Estimated by a model fitted to DFT

Within ML-HSE06, Hf on Ga's site next to Nb on Ga's site in β-Ga2O3 in C2/m is found to have a binding energy of the complex (energy cost of separating the pair) for Fermi level at the host's own trapped hole's level of -0.61 eV.

Within ML-predicted HSE06, interstitial H next to interstitial Li in 3C-SiC in F-43m is found to have a binding energy of the complex (energy cost of separating the pair) for H_i^{-1} + Li_i^{+1} -> (H_i-Li_i)^{0} of 0.98 eV.

Within ML-estimated HSE06, La on Hf's site next to Mo on Hf's site in monoclinic HfO2 in P21/c is found to have a binding energy of the complex (energy cost of separating the pair) for La_Hf^{0} + Mo_Hf^{+2} -> (La_Hf-Mo_Hf)^{+2} of 0.29 eV.

A Be interstitial neighboring a vanadium interstitial in w-aluminum nitride was studied in ML-estimated HSE06, where its binding energy of the complex (energy cost of separating the pair) for neutral defects equals 1.05 eV.

The Zn–Ni complex (Zn_C–Ni_i) in diamond (carbon) was studied in surrogate HSE06, where its binding energy of the complex (energy cost of separating the pair) for Zn_C^{-1} + Ni_i^{+1} -> (Zn_C-Ni_i)^{0} equals 3.62 eV.

Within ML-HSE06, Bi on Si's site next to interstitial Na in diamond cubic Si in Fd-3m is found to have a binding energy of the complex (energy cost of separating the pair) for Bi_Si^{0} + Na_i^{+1} -> (Bi_Si-Na_i)^{+1} of -0.02 eV.

Nb on Zr's site next to Nb on Zr's site in monoclinic ZrO2 in P21/c was studied in ML-estimated HSE06, where its binding energy of the complex (energy cost of separating the pair) for Nb_Zr^{0} + Nb_Zr^{+1} -> (Nb_Zr-Nb_Zr)^{+1} equals 0.11 eV.

Within estimated HSE06, La on Mo's site next to Sr on Mo's site in 2H-MoS2 in P63/mmc is found to have a binding energy of the complex (energy cost of separating the pair) for E_F = E_v + E_g/2 of 0.39 eV.